crystal & symmetry & method & static εr \\
\hline
TaAcO4 & P2/c & ML-r2SCAN0 & 14.5 \\
KLuSiS4 & P21 & ML-r2SCAN and HSE06 & 8.9 \\
CeSmO3 & Pnma & ML-PBE0 & 28.5 \\
BeKP & P4/nmm & ML-r2SCAN+rVV10 and HSE06 & 9.2 \\
TaSN & C2/m & ML-DFT-r2SCAN & 34.6 \\
Bi3LuO4Cl4 & Amm2 & ML-DFT-r2SCAN & 30.2 \\
CaZn2F6 & P-31m & ML-DFT-r2SCAN & 7.1 \\
PbLi2GeS4 & I-42m & ML-r2SCAN and r2SCAN+rVV10 & 38.7 \\
PrOI & P4/nmm & ML-DFT-r2SCAN & 11.1 \\
Ge2OSe & Pmc21 & ML-r2SCAN and r2SCAN+rVV10 & 16.5 \\
Li4SrGe10B2O26 & Fmmm & ML-r2SCAN+U, with HSE06's ε∞ & 12.7 \\
BaTa2O4 & Pbcm & ML-PBE0 & 12.2 \\
U2BaO6 & Cmm2 & ML-r2SCAN+U and HSE06 & 20.1 \\
AgAl3As2Te2 & P-4m2 & ML-HSEsol & 9.3 \\
Cs2MnSnTe4 & Fddd & ML-r2SCAN+rVV10, with PBEsol+U's ε∞ & 9.7 \\
Au2Na2SeS & P321 & ML-DFT-r2SCAN & 9.9 \\
ordered Al0.25Ga0.75H3 & Fm-3c & ML-DFT-r2SCAN & 6.9 \\
ordered Mg0.5Zn0.5Te & Pmc21 & ML-r2SCAN and r2SCAN+rVV10 & 8.6 \\
Hg2Sb3Br & C2/c & ML-r2SCAN and r2SCAN+rVV10 & 22.3 \\
K3LuP2 & Ibam & ML-HSE06+D3 & 10.1 \\
AlScCTe & Pna21 & ML-DFT-r2SCAN & 17.0 \\
MgFe2P4O14 & Pc & ML-r2SCAN+U and HSE06 & 8.2 \\
Ba3ZrGePbO4 & P-1 & ML-r2SCAN and r2SCAN+rVV10 & 23.0 \\
Sb2Se2S & R3m & ML-r2SCAN and r2SCAN+rVV10 & 184 \\
Ca2(C3H2O6)3·6H2O & R32 & ML-r2SCAN+rVV10 and HSE06 & 4.67 \\
RuBiO4 & Cmcm & ML-r2SCAN and PBEsol+U & 75 \\
RbMn2InSe4 & I-42m & ML-r2SCAN+rVV10 and PBEsol+U & 9.2 \\
HoScO3 & Pm-3m & ML-DFT-r2SCAN & 80 \\
YSbO4 & P-1 & ML-r2SCAN+U, with HSE06's ε∞ & 13.6 \\
Ni3Mg2O6 & C2/m & ML-DFT-r2SCAN & 12.0 \\
CoMn3Mg16S20 & Pmn21 & ML-r2SCAN+rVV10 and HSE06 & 7.7 \\
La(CN2)Br & P21/m & ML-r2SCANh & 13.2 \\